Properties predicted by machine learning for known or invented materials.

(112)-oriented Ga3Hf surface [I4/mmm] by ML-DFT (r2SCAN) → fluorine adsorption energy calculated with the r²SCAN functional -1.82 eV
(211)-oriented RhPd3 surface [P4/mbm] by ML-DFT (r2SCAN) → r²SCAN adsorption energy of CO -2.18 eV
(10-10)-oriented NbTiMgN3 surface [P6_3mc] by an ML model of the study of adsorption in HSE06 (starting from r²SCAN's structures) → fluorine adsorption energy calculated with the HSE06 hybrid functional -2.41 eV
(0001)-oriented NbRe2 surface [P6_3/mmc] by ML-RPBE → N adsorption energy (RPBE) -1.38 eV
(10-12)-oriented Zr2Hf3N surface [P-3m1] by ML-RPBE → H adsorption energy (RPBE) -1.11 eV
Cr6In2FeTe3 [P42/mmc], (111) surface by ML-RPBE → C adsorption energy (RPBE) 2.38 eV
NbAl3 [I4/mmm], (112) surface by ML-RPBE → RPBE-calculated adsorption energy E_ads for CO -1.83 eV
(11-1)-oriented Sn3In5Y8Te24 surface [Cm] by ML-DFT (r2SCAN) → r²SCAN adsorption energy of OH -0.77 eV